Estimates for ideal, clean interfaces

hexagonal Hf (0001)/rock-salt ThGe (100) junction
functional: ML-r²SCAN+rVV10
work of separation: 2.81 J/m²

hexagonal MnSb (101̄0)/orthorhombic InS (010) junction
functional: ML-r²SCAN+rVV10
remark: this method failed a lab check: work of separation
work of separation: 1.12 J/m²

cubic InP (110)/tetragonal CdGeAs₂ (110) junction
functional: ML-r²SCAN+rVV10
work of separation: 1.51 J/m²

Im-3m K(110) on Pm-3m ErMg(100)
functional: ML-r²SCAN+rVV10
work of separation: 0.72 J/m²

NaCl-type InTe (110)/TiO₂ (101) [I4₁/amd] junction
functional: ML-r²SCAN+rVV10
remark: this method failed a lab check: work of separation
work of separation: 0.43 J/m²

P-3m1 Sb2Te(0001) on P6/mmm TaB2(10-12)
functional: ML-r²SCAN+rVV10
work of separation: 1.51 J/m²

hexagonal YB₂ (112̄0)/orthorhombic V₆Si₅ (011) junction
functional: ML-r²SCAN+rVV10
work of separation: 3.11 J/m²

α-Ti₃AlC₂ (0001)/cubic ZrRh₃ (100) junction
functional: ML-r²SCAN+rVV10
work of separation: 5.65 J/m²